{"compound": "disodium hexachloropalladate", "space_group": "Fm-3m", "method": "ML-r²SCAN+rVV10", "mean electron mass [electron masses]": 0.63}